Machine-learning estimates, not calculations

ScAl3(111)/Pm(0001); estimated r²SCAN+rVV10; work of separation 2.34 J/m²
Ni3N(10-11)/BaSiO3(001); estimated r²SCAN+rVV10 (remark: this method failed a lab check: work of separation); work of separation 1.37 J/m²
Pd4Se(110)/β-Co(100); estimated r²SCAN+rVV10; work of separation 3.48 J/m²
NbIr(110)/ZrPtGe(001); estimated r²SCAN+rVV10; work of separation 4.23 J/m²